Note: every value here is a machine-learned estimate of the named method's result; none was calculated or measured. Some random noise has been added.

In the ML-estimated HSE06 description of substitutional Bi on the O site adjacent to a single O interstitial in bixbyite Y2O3, the pair binding energy (energy of the isolated neutral defects minus that of the neutral pair) is 2.0 eV.
In ML-estimated HSE06, the neutral-pair binding energy associated with the first-neighbour pair formed by Sb occupying one N site and Ge at a site normally held by B in BN (P63/mmc) is 1.9 eV.
The value we adopt for the ML-estimated HSE06 pair binding energy (neutral charge states, negative if unbound) of a defect pair in Si2N2O (Cmc21) with one Fe atom in place of a host N atom next to the Ni_Si substitutional defect is about 2.85 eV.
The ML-estimated HSE06 prediction for the pairwise binding energy of a defect pair in zinc-blende ZnTe with one Cl atom in place of a host Te atom next to a single Cr interstitial (remark: all defects neutral) is 0.5 eV.
For interstitial H immediately neighbouring one P atom in place of a host O atom in GeO2 (P42/mnm) (remark: all defects neutral), the pair binding energy expected from ML-estimated HSE06 is 2.06 eV.
Based on ML-estimated HSE06, the pair binding strength (energy by which the neutral pair lies below its separate neutral constituents) for the 1NN complex of an interstitial Pt atom with Y at a site normally held by B in zinc-blende BAs is estimated at about 2.62 eV.
We consider a defect pair in bixbyite Sc2O3 with a single W interstitial next to one W atom in place of a host Sc atom (remark: all defects neutral), for which the ML-estimated HSE06 defect-defect binding energy is 0.6 eV.
What does ML-estimated HSE06 give for the pairwise binding energy of one F atom in place of a host S atom next to Si occupying one S site in zinc-blende ZnS (remark: all defects neutral)? 3.0 eV.
If you need the complex binding energy (sum of the two neutral formation energies minus that of the neutral pair) for the S_i defect immediately neighbouring Li at an interstitial site in litharge-type SnO, ML-estimated HSE06 gives 0.43 eV.
The ML-estimated HSE06 number for the association energy (energy released on pairing, with all species neutral) of a pair of adjacent defects in GaAs comprising one Ni atom in an interstitial position and substitutional Te on the As site is 0.5 eV.
In the ML-estimated HSE06 description of the first-neighbour pair formed by Pt at an interstitial site and the C_i defect in bulk 2H-MoS2, the binding energy (cost of moving the two defects far apart, all species neutral) is 1.6 eV.
In the ML-estimated HSE06 description of one C atom in place of a host O atom directly beside an interstitial Zn atom in α-Al2O3, the neutral-pair binding energy (positive when the pair is more stable than its separate neutral parts) is 6.0 eV.
We report the ML-estimated HSE06 binding energy (separated minus paired, all defects neutral) for a single Bi atom replacing O and interstitial Ru on neighbouring sites in hafnon, HfSiO4 as about 4.9 eV.
ML-estimated HSE06 predicts the defect binding energy (pair and separate parts all uncharged, positive means bound) for a single Sb atom replacing O immediately neighbouring a single Co interstitial in bixbyite In2O3 to be 1.41 eV.
